Estimated by a model fitted to DFT

SiC in F-43m, F_Si-V_Si pair in the -1 charge state, 3C | surrogate HSE06 | diffusion barrier: 5.53 eV
WS2 in P63/mmc, Te_int in charge state +2, bulk 2H | ML-predicted r2SCAN | diffusion barrier: 1.25 eV
rutile SnO2, interstitial Fe, q = +3 | ML-predicted HSE06 | long-range migration barrier: 0.74 eV
ZrO2 in P21/c, Cr migration by the interstitial mechanism, monoclinic, charge +1 | surrogate HSE06 | long-range migration barrier: 2.68 eV
monoclinic HfO2, Be_Hf–V_Hf complex in the -6 charge state | ML-predicted HSE06 | diffusion barrier: 1.89 eV
zinc-blende AlAs, interstitial Ta atom, q = +2 | ML-predicted r2SCAN | energy barrier for diffusion (excluding formation): 1.9 eV
GeO2 in P3121, +1 state of P atom at an interstitial site, α-quartz | ML-r2SCAN | long-range migration barrier: 1.36 eV
Cu2O, +2 state of mobile interstitial Mo, cuprite | ML-r2SCAN | migration barrier: 0.73 eV
diamond, Ru on C moving with a neighbouring V_C [+1] | ML-predicted r2SCAN | energy barrier for diffusion (excluding formation): 7.72 eV
zinc-blende GaP, -3 state of N_P–V_P pair | surrogate HSE06 | diffusion barrier: 2.87 eV
wurtzite GaN, Nb interstitial with charge +4 | ML-estimated r2SCAN | energy barrier for diffusion (excluding formation): 1.77 eV
bulk hexagonal BN, Co_int in the 0 charge state | estimated r2SCAN | energy barrier for diffusion (excluding formation): 0.19 eV
HfSiO4, interstitial Pd with charge +3, zircon-type | estimated r2SCAN | activation energy for migration: 0.99 eV
NiSi in Pnma, N hopping via vacancies, orthorhombic, on Si's site, paired with a vacancy of Si | ML-estimated r2SCAN | rate-limiting migration barrier: 1.68 eV
TiO2 in I41/amd, interstitial P diffusion, anatase, charge +3 | ML-predicted r2SCAN | long-range migration barrier: 1.67 eV
ZnS in F-43m, As atom at an interstitial site, q = +1, zinc-blende | estimated r2SCAN | energy barrier for diffusion (excluding formation): 0.82 eV